Within ML-DFT (r2SCAN), La₂₆.₆Ga₁₇O₃₈.₃N₁₈ glass (remark: a learned potential made the glass) is found to have a static relative permittivity ε_r of 23. amorphous Hf54Si32Fe14 oxide was studied in ML-DFT (r2SCAN) (remark: a learned potential made the glass), where its static relative permittivity ε_r equals 12. Zr₁₅.₈Pb₁₀.₈Bi₉.₆Hf₂.₃O₆₁.₅ glass was studied in ML-DFT (r2SCAN) (remark: a learned potential made the glass), where its static relative permittivity ε_r equals 23. Al₂₁.₁Zr₇.₈B₆.₇Zn₃.₅O₆₀.₉ glass was studied in ML-DFT (r2SCAN) (remark: a learned potential made the glass), where its static relative permittivity ε_r equals 11. Within ML-DFT (r2SCAN), Si₂₆.₃La₁₀.₅Al₇O₁₀.₇N₄₅.₅ glass (remark: a learned potential made the glass) is found to have a static relative permittivity ε_r of 14. gallium-germanium-tellurium-selenium glass (35 at.% Ga, 6 at.% Ge, 4 at.% Te and 55 at.% Se) was studied in ML-DFT (r2SCAN) (remark: a learned potential made the glass), where its static relative permittivity ε_r equals 12. Within ML-DFT (r2SCAN), Si₂₉.₁La₅.₁O₆₅.₈ glass (remark: a learned potential made the glass) is found to have a static relative permittivity ε_r of 6.1. Within ML-DFT (r2SCAN), IGO glass (Ga:In = 96:4) (remark: a learned potential made the glass) is found to have a static relative permittivity ε_r of 11. Nb₂₀.₄Zr₉.₆O₇₀.₁ glass was studied in ML-DFT (r2SCAN) (remark: a learned potential made the glass), where its static relative permittivity ε_r equals 23. amorphous Ge63Hf37 oxide was studied in ML-DFT (r2SCAN) (remark: a learned potential made the glass), where its static relative permittivity ε_r equals 10. BCN:H glass (38 at.% B, 8 at.% C, 40 at.% N and 14 at.% H, density 1.921 g/cm³) was studied in ML-DFT (r2SCAN) (remark: a learned potential made the glass), where its static relative permittivity ε_r equals 5.4. Within ML-DFT (r2SCAN), Al₁₄.₇Si₁₃.₁B₁₁.₉O₄₈.₂N₁₂ glass (remark: a learned potential made the glass) is found to have a static relative permittivity ε_r of 5.9. antimony-boron-sulfur glass (6 at.% Sb, 17 at.% B and 77 at.% S) was studied in ML-DFT (r2SCAN) (remark: a learned potential made the glass), where its static relative permittivity ε_r equals 6.5. Within ML-DFT (r2SCAN), amorphous In54Ti36Al10 oxide (remark: a learned potential made the glass) is found to have a static relative permittivity ε_r of 19. amorphous Sr48Ti38Hf14 oxide was studied in ML-DFT (r2SCAN) (remark: a learned potential made the glass), where its static relative permittivity ε_r equals 16. germanium-arsenic-antimony-selenium glass (14 at.% Ge, 24 at.% As, 34 at.% Sb and 28 at.% Se) was studied in ML-DFT (r2SCAN) (remark: a learned potential made the glass), where its static relative permittivity ε_r equals 25. Al₂₈.₈La₆Y₅.₂O₆₀ glass was studied in ML-DFT (r2SCAN) (remark: a learned potential made the glass), where its static relative permittivity ε_r equals 12. Si₁₆Nb₁₄.₈O₆₉.₁ glass was studied in ML-DFT (r2SCAN) (remark: a learned potential made the glass), where its static relative permittivity ε_r equals 9. Within ML-DFT (r2SCAN), In₂₇.₁Zr₆.₆Al₅O₆₁.₃ glass (remark: a learned potential made the glass) is found to have a static relative permittivity ε_r of 17. Hf₄₁.₂O₁₁.₈N₄₇.₁ glass was studied in ML-DFT (r2SCAN) (remark: a learned potential made the glass), where its static relative permittivity ε_r equals 26. Within ML-DFT (r2SCAN), Ta₂₅La₂.₇Sr₂.₇O₆₉.₅ glass (remark: a learned potential made the glass) is found to have a static relative permittivity ε_r of 19. amorphous Si91K9 oxide was studied in ML-DFT (r2SCAN) (remark: a learned potential made the glass), where its static relative permittivity ε_r equals 4.4. amorphous Ti52Y37Ta11 oxide was studied in ML-DFT (r2SCAN) (remark: a learned potential made the glass), where its static relative permittivity ε_r equals 24. Zn₂₃.₉Ge₆.₇W₇.₁In₁.₆O₆₀.₈ glass was studied in ML-DFT (r2SCAN) (remark: a learned potential made the glass), where its static relative permittivity ε_r equals 12. amorphous La41Sn26W25Ga8 oxide was studied in ML-DFT (r2SCAN) (remark: a learned potential made the glass), where its static relative permittivity ε_r equals 17. Y₂₇.₅Si₁₂.₉O₄₄.₇N₁₄.₉ glass was studied in ML-DFT (r2SCAN) (remark: a learned potential made the glass), where its static relative permittivity ε_r equals 16. Within ML-DFT (r2SCAN), Ta₁₂.₅Y₉.₅Zr₆.₆Ge₄.₃O₆₇.₂ glass (remark: a learned potential made the glass) is found to have a static relative permittivity ε_r of 18. Within ML-DFT (r2SCAN), amorphous Si91Co9 oxide (remark: a learned potential made the glass) is found to have a static relative permittivity ε_r of 4.0. Si₂₈Y₁₃.₈O₂₁.₆N₃₆.₇ glass was studied in ML-DFT (r2SCAN) (remark: a learned potential made the glass), where its static relative permittivity ε_r equals 12. Within ML-DFT (r2SCAN), amorphous Ga54Zn23Sn11Co12 oxide (remark: a learned potential made the glass) is found to have a static relative permittivity ε_r of 12. Within ML-DFT (r2SCAN), In₁₄.₇Al₁₂.₁Sn₁₁O₆₂.₂ glass (remark: a learned potential made the glass) is found to have a static relative permittivity ε_r of 13. Within ML-DFT (r2SCAN), amorphous Ta51Si20Sn16La13 oxide (remark: a learned potential made the glass) is found to have a static relative permittivity ε_r of 15.